Within ML-r²SCAN+rVV10 shifted to the HSE06 gap, C20H18Fe3Ge4O18 (P-1) is found to have a refractive index at long wavelengths of 1.78.

Cs2Li2B2P4O15 (P-1, triclinic) was studied in ML-r²SCAN shifted to the HSE06 gap, where its refractive index at long wavelengths equals 1.548.

Within ML-r²SCAN+U+rVV10 shifted to the HSE06 gap, Tl2Pd3Br8 (C2/m, monoclinic) is found to have a refractive index at long wavelengths of 2.37.

YO(PO4) (P-1, triclinic) was studied in ML-r²SCAN+U shifted to the HSE06 gap, where its refractive index at long wavelengths equals 1.62.

Within ML-r²SCAN shifted to the HSE06 gap, RaAc2NpNb2O11 (P2_12_12_1, orthorhombic) is found to have a refractive index at long wavelengths of 2.05.

Sc2(SeO3)3 (scandium selenite) (P6_3/m, hexagonal) was studied in ML-r²SCAN shifted to the HSE06 gap, where its refractive index at long wavelengths equals 1.78.

Within ML-r²SCAN+U+rVV10 shifted to the HSE06 gap, K2MoOCl5 (potassium oxopentachloromolybdate(V)) (I4mm, tetragonal) is found to have a refractive index at long wavelengths of 1.86.

K2Li2TiTe4 (P42/mcm) was studied in ML-r²SCAN shifted to the HSE06 gap, where its refractive index at long wavelengths equals 2.35.

Within ML-r²SCAN+U shifted to the HSE06 gap, ZnNiPtO4 (Imma, orthorhombic) is found to have a refractive index at long wavelengths of 2.28.

NaAu (sodium auride) (Fm-3m, cubic) was studied in ML-r²SCAN shifted to the HSE06 gap, where its refractive index at long wavelengths equals 2.76.

BaNb2O3(AsO4)2 (P21/m) was studied in ML-r²SCAN shifted to the HSE06 gap, where its refractive index at long wavelengths equals 1.90.

Bi3GaO6 (P2_1/c, monoclinic) was studied in ML-r²SCAN shifted to the HSE06 gap + spin-orbit coupling, where its refractive index at long wavelengths equals 2.59.

MnSb2F12 (P-1) was studied in ML-r²SCAN+U+rVV10 shifted to the HSE06 gap, where its refractive index at long wavelengths equals 1.501.

Within ML-r²SCAN shifted to the HSE06 gap, NaHf2S4N7 (P63/mmc) is found to have a refractive index at long wavelengths of 2.24.

Within ML-r²SCAN shifted to the HSE06 gap, Ca2O(MoO4) (P21/c) is found to have a refractive index at long wavelengths of 1.95.

MgGaBiS4 (Imma, orthorhombic) was studied in ML-r²SCAN shifted to the HSE06 gap, where its refractive index at long wavelengths equals 2.80.

Within ML-r²SCAN shifted to the HSE06 gap + spin-orbit coupling, K8Sb2Te (P3m1, trigonal) is found to have a refractive index at long wavelengths of 2.42.

Within ML-r²SCAN+rVV10 shifted to the HSE06 gap, N8H7SnFO6 (P1, triclinic) is found to have a refractive index at long wavelengths of 1.68.

BaInMoF6 (P-3, trigonal) was studied in ML-r²SCAN+U shifted to the HSE06 gap, where its refractive index at long wavelengths equals 1.75.

CdMgVO4F (C2/c) was studied in ML-r²SCAN shifted to the HSE06 gap, where its refractive index at long wavelengths equals 1.88.

Within ML-r²SCAN+rVV10 shifted to the HSE06 gap, ZnCd4Se5 (R3m, rhombohedral) is found to have a refractive index at long wavelengths of 2.48.

NaCu2AgGe4O11 (P-1) was studied in ML-r²SCAN shifted to the HSE06 gap, where its refractive index at long wavelengths equals 1.82.

MgMnV(CrO4)2Mo2 (P-1) was studied in ML-r²SCAN+U shifted to the HSE06 gap, where its refractive index at long wavelengths equals 2.43.

Within ML-r²SCAN shifted to the HSE06 gap, InAlF4 (Cc) is found to have a refractive index at long wavelengths of 1.83.